Estimates for ideal, clean interfaces

Fm-3m Ir(111) on P4132 Mo3Al2C(100) | ML-predicted r2SCAN+rVV10 | work of separation W$_{sep}$: 4.75 J m⁻²
Y$_2$C$_3$(110) (I$\bar{4}$3d) on Pt$_5$Se$_4$(001) (P2$_1$/c) | ML-predicted r2SCAN+rVV10 | work of separation W$_{sep}$: 2.33 J m⁻²
Fm-3m TaC(100) on Pm-3m HfRu(100) | ML-predicted r2SCAN+rVV10 | work of separation W$_{sep}$: 5.26 J m⁻²
R-3m Bi4Te3(10-14) on P63mc MgTe(10-10) | ML-predicted r2SCAN+rVV10 | work of separation W$_{sep}$: 0.52 J m⁻²
Im-3m W(111) on F-43m AlAs(110) | ML-predicted r2SCAN+rVV10 (remark: this method failed a lab check: work of separation) | work of separation W$_{sep}$: 2.99 J m⁻²
TaP(103) (I4$_1$md) on PtSe$_2$(0001) (P$\bar{3}$m1) | ML-predicted r2SCAN+rVV10 | work of separation W$_{sep}$: 0.54 J m⁻²
ZnS(110) (F$\bar{4}$3m) on K$_2$Se(110) (Fm$\bar{3}$m) | ML-predicted r2SCAN+rVV10 | work of separation W$_{sep}$: 0.67 J m⁻²
CaHI(001) (P4/nmm) on SiC(100) (F$\bar{4}$3m) | ML-predicted r2SCAN+rVV10 | work of separation W$_{sep}$: 0.32 J m⁻²
PdSi(101) (Pnma) on Nb$_3$B$_2$(110) (P4/mbm) | ML-predicted r2SCAN+rVV10 | work of separation W$_{sep}$: 3.97 J m⁻²
ScSi(001) (Cmcm) on In(101) (I4/mmm) | ML-predicted r2SCAN+rVV10 | work of separation W$_{sep}$: 1.4 J m⁻²
LaMg$_3$(100) (Fm$\bar{3}$m) on YSb(100) (Fm$\bar{3}$m) | ML-predicted r2SCAN+rVV10 | work of separation W$_{sep}$: 1.16 J m⁻²
Pm-3m Sr3SnO(110) on Fm-3m Au(110) | ML-predicted r2SCAN+rVV10 | work of separation W$_{sep}$: 2.12 J m⁻²
I4/mcm Mo5Ge3(110) on Fm-3m Pt(110) | ML-predicted r2SCAN+rVV10 | work of separation W$_{sep}$: 4.46 J m⁻²
Ag(110) (Fm$\bar{3}$m) on LaCuOS(001) (P4/nmm) | ML-predicted r2SCAN+rVV10 (remark: this method failed a lab check: work of separation) | work of separation W$_{sep}$: 1.65 J m⁻²
Ni(100) (Fm$\bar{3}$m) on Co$_2$MnSi(110) (Fm$\bar{3}$m) | ML-predicted r2SCAN+rVV10 | work of separation W$_{sep}$: 4.38 J m⁻²
BaNb$_4$O$_6$(001) (P4/mmm) on BiCuS$_2$(001) (Pnma) | ML-predicted r2SCAN+rVV10 (remark: this method failed a lab check: work of separation) | work of separation W$_{sep}$: 0.95 J m⁻²
Ir$_4$Si$_5$(001) (P2$_1$/m) on Y$_4$C$_5$(100) (Pbam) | ML-predicted r2SCAN+rVV10 | work of separation W$_{sep}$: 2.63 J m⁻²
Ba$_2$Nb$_5$O$_9$(001) (P4/mmm) on Co(0001) (P6$_3$/mmc) | ML-predicted r2SCAN+rVV10 | work of separation W$_{sep}$: 1.84 J m⁻²
Ti$_2$GaN(0001) (P6$_3$/mmc) on TiGe$_2$(111) (Fddd) | ML-predicted r2SCAN+rVV10 | work of separation W$_{sep}$: 3.72 J m⁻²
Ta$_5$Si$_3$(110) (I4/mcm) on Hf$_3$Te$_2$(001) (I4/mmm) | ML-predicted r2SCAN+rVV10 | work of separation W$_{sep}$: 1.5 J m⁻²
LaCd(110) (Pm$\bar{3}$m) on Ta$_2$O$_5$(100) (C2/c) | ML-predicted r2SCAN+rVV10 (remark: this method failed a lab check: work of separation) | work of separation W$_{sep}$: 1.44 J m⁻²
Cr$_5$B$_3$(001) (I4/mcm) on Fe$_4$N(100) (Pm$\bar{3}$m) | ML-predicted r2SCAN+rVV10 | work of separation W$_{sep}$: 6.76 J m⁻²
Ti$_5$Si$_3$(0001) (P6$_3$/mcm) on YGa$_2$(11$\bar{2}$0) (P6/mmm) | ML-predicted r2SCAN+rVV10 | work of separation W$_{sep}$: 2.99 J m⁻²
Mo(110) on BeO(10−10) (wurtzite structure) | ML-predicted r2SCAN+rVV10 (remark: this method failed a lab check: a work of adhesion's change between two substrates) | work of separation W$_{sep}$: 1.14 J m⁻²